Read every value below as a machine-learned estimate of what the stated method would give, not as a calculation or measurement. Some random noise has been added.

Turning to substitutional Ge at the boundary between Si(001) and a film of CaGe (remark: an idealized interface), the estimated r2SCAN energy of segregation (dopant at the optimal interface site minus dopant in the semiconductor) amounts to about -0.3 eV.
Within the estimated r2SCAN+rVV10 approximation, the impurity-modified work of separation for TiN(001) on W5Si3-type Mo5Si3(101) with 1.2e15 atoms/cm² of Cl trapped beneath the film (remark: this method has passed no lab check, and failed one on pairs that react) takes the value about 2.0 J/m2.
For the stepwise interstitial binding energy of the complex formed when the Ta interstitial joins a vacancy with three Zn on neighbouring lattice sites in Si (remark: all defects neutral), estimated HSE06 yields about 2.2 eV.
Question: For the In-on-Ge substitution directly beside an interstitial Zr atom in SiGe (F-43m), what is the defect binding energy (pair and separate parts all uncharged, positive means bound) in estimated HSE06? Answer: 2.0 eV.
Checked the estimated HSE06 binding energy (drop in energy from two distant neutral defects to one neutral pair) for the 1NN complex of an empty Ga lattice site with As substituting for Zn in InGaZnO4 and got 5.18 eV.
Here the binding energy (cost of moving the two defects far apart, all species neutral) for the nearest-neighbour configuration of an extra Ag atom between lattice sites and substitutional Zn in Ge is given by estimated HSE06 as 1.1 eV.
Q: What is the estimated r2SCAN relaxed film-substrate work of separation for MnP-type NiSi(111) covered first with 1.8 atoms/nm² of F and then with NiAl(110) (remark: not checked against measurements)? A: 2.1 J/m².
Next is a single N interstitial and substitutional Be on the Ge site on neighbouring sites in SiGe, ordered as zinc blende (the real alloy is random), where estimated HSE06 puts the binding energy (energy released when two neutral defects form a neutral pair) at 2.5 eV.
With the estimated r2SCAN+rVV10 functional, the relaxed work of separation (cost per unit area of detaching the film, with the impurity on the more favourable face) for the Pb(001)/TaN-ended ε-TaN-type TaN(11-21) interface with 14.3 H atoms per square nanometre (remark: this method has passed no lab check, and failed one on pairs that react) works out to 0.72 J/m².
Method: estimated HSE06; property: neutral-pair binding energy (positive when the pair is more stable than its separate neutral parts); structure: a pair of adjacent defects in SiGe comprising Ni occupying one Ge site and the Zn_i defect; value: 1.9 eV.
If estimated HSE06 is used for a complex of W at an interstitial site and a single Nb interstitial at nearest-neighbour separation in 4H-SiC, the resulting complex binding energy (sum of the two neutral formation energies minus that of the neutral pair) is about 3.3 eV.
When Zn(0001)/AlF3(01-12) (rhombohedral trifluoride structure) with 13.5 N atoms per square nanometre between film and substrate (remark: this method failed a lab check: a work of adhesion's change between two substrates) is treated with estimated r2SCAN+rVV10, the relaxed work of separation is 0.3 J/m².
[estimated r2SCAN] The dopant segregation energy (best interface site relative to the semiconductor interior, negative if the interface is preferred) for the B_Si substitutional defect placed at the TaRu (relaxed from COD 1523017)-on-Si(111) interface (remark: an idealized interface) is -1.3 eV.
